Wherever a method is named below, the value is a machine-learned estimate of what it would give, not a calculation or measurement. Some random noise has been added.

In the ML-r2SCAN description of the interface between Co(0001) and rock salt-type TiN(110) containing 3.2e14 B atoms per square centimetre (remark: not checked against measurements), the work of separation after relaxation is about 3.9 J/m2.
At the ML-r2SCAN level, the relaxed separation work (lower of the values for leaving the impurity on the film or on the substrate) for an overlayer of CuAu(101) on 4H-type SiC(11-20) with 11.2 atoms/nm² of Cl at the buried interface (remark: not checked against measurements) is about 1.20 J/m².
If ML-r2SCAN is used for Cu(111) deposited over Ti at 0.58 monolayer coverage on B-ended aluminium diboride-type ZrB2(0001) (remark: not checked against measurements), the resulting relaxed work of separation (impurity left on the energetically preferred surface) is about 3.8 J/m².
For a system consisting of Pt(001) on GaPO4(01-12) (berlinite structure) with S at a coverage of 1/2 ML where the two meet (remark: this method failed a lab check: a work of adhesion's change between two substrates), the ML-r2SCAN+rVV10 relaxed separation work is 0.3 J/m².
Modelling the Al(001)/rock salt-type MgO(001) boundary decorated with S impurities at 1.4e15 cm⁻² (remark: not checked against measurements) with ML-r2SCAN, one finds that the impurity-modified work of separation is 0.3 J/m2.
Here the work of separation (relaxed, with the impurity staying on whichever surface gives the lower energy) for the Cu(111)-on-HfSiO4(101) (zircon structure) interface carrying 10.3 atoms/nm² of C (remark: not checked against measurements) is given by ML-r2SCAN as 0.06 J/m2.
The predicted interfacial work of separation (both surfaces relaxed, impurity retained by the one that binds it more strongly) for the Pt(001)-on-O-ended PdCoO2(0001) (delafossite structure) interface carrying Al at a dose of 6.1e14 cm^-2 (remark: not checked against measurements), using ML-r2SCAN, is 3.5 J/m².
The ML-r2SCAN value of the relaxed separation work for the Sn(100)/antifluorite-type Li2O(111) boundary decorated with an amount of O equivalent to 1.25 ML (remark: not checked against measurements) is 0.02 J/m².
Q: What is the ML-r2SCAN relaxed work of adhesion for the Bi(0001)/anti-anatase-type Mo2N(100) interface after the addition of N at a coverage of 0.57 ML (remark: not checked against measurements)? A: 0.2 J/m².
For the Al(111)/LaB6(111) (calcium hexaboride structure) interface after the addition of 4.5e14 F atoms per square centimetre (remark: not checked against measurements), the ML-r2SCAN work of adhesion (energy per area to part the interface into relaxed surfaces, leaving the impurity where the energy is lower) is 0.5 J/m2.
Next is V(110) on bixbyite-type Y2O3(110) with Mg impurities at 1.0e15 cm⁻² where the two meet (remark: this method failed a lab check: a work of adhesion's change between two substrates), where ML-r2SCAN+rVV10 puts the relaxed separation work (lower of the values for leaving the impurity on the film or on the substrate) at 1.4 J/m2.
The short answer is that the ML-r2SCAN+rVV10 impurity-modified work of separation for La(111) on CaF2(110) (fluorite structure) with O at a dose of 4.8e14 cm^-2 trapped beneath the film (remark: this method failed a lab check: a work of adhesion's change between two substrates) is 0.9 J/m².
If ML-r2SCAN is used for Ba(110) on bixbyite-type Sc2O3(110) with F at a dose of 5.1e14 cm^-2 between them (remark: not checked against measurements), the resulting work of separation after relaxation is about 1.2 J/m2.
Based on ML-r2SCAN, the relaxed adhesion energy (work per area to split the interface, minimized over which surface keeps the impurity) for Cu(111) in contact with Ti-ended Ti2SC(0001) (211 MAX structure) across an interface containing Zr at a coverage of 0.58 ML (remark: not checked against measurements) is estimated at 3.3 J/m2.
Q: What is the ML-r2SCAN+rVV10 film-substrate work of separation (including relaxation, with the impurity remaining on the surface where it is more stable) for Mo2N(001) (anti-anatase structure) covered first with 1/3 ML of S and then with Cu(111) (remark: this method has passed no lab check, and failed one on pairs that react)? A: about 1.09 J/m2.
Property: work of separation; system: a film of Ta(110) on TiAl-ended antiperovskite-type Ti3AlN(001) with N at a coverage of 1/3 ML at the interface (remark: this method has passed no lab check, and failed one on pairs that react); ML-r2SCAN+rVV10 value: 3.1 J/m2.
Estimated work of separation (relaxed separated slabs minus the joined interface, per unit area, with the impurity on its preferred side) for a layer of Pb(001) on a substrate of MnP-type NiSi(111) with F impurities at 4.4e14 cm⁻² sandwiched between them (remark: not checked against measurements) (ML-r2SCAN): 0.72 J/m².
Estimated work of separation (relaxed separated slabs minus the joined interface, per unit area, with the impurity on its preferred side) for the Ca(001)-on-ReB2(11-20) (rhenium diboride structure) interface carrying H at 3.6 atoms per nm² (remark: not checked against measurements) (ML-r2SCAN): about 2.7 J/m².
